At the ML-HSE06 level, As17H10F4O2 (space group P-1, no. 2) shows a predicted energy gap of 1.65 eV.
According to ML-HSE06, sodium yttrium telluride (NaYTe2) (space group R-3m, no. 166) has a predicted energy gap of 1.82 eV.
At the ML-HSE06 level, La5Y6Tm4Tl15O30 (space group P-1) (remark: 4f levels left out) shows a predicted energy gap of 2.39 eV.
At the ML-HSE06 level, aluminum rhodium oxide (AlRhO3) (space group P63/mmc, no. 194) shows a predicted energy gap of 3.78 eV.
According to ML-G0W0 with spin-orbit coupling, Ba2Ge4Te3S7 (space group R32, no. 155) has a predicted energy gap of 2.40 eV.
At the ML-HSE06 level, C3H10CdNO7P (space group Cc) shows a predicted energy gap of 6.31 eV.
At the ML-HSE06 level, KPH2S2 (space group P-1) shows a predicted energy gap of 4.18 eV.
At the ML-HSE06 level, HgSeS3 (space group C2/c) shows a predicted energy gap of 2.41 eV.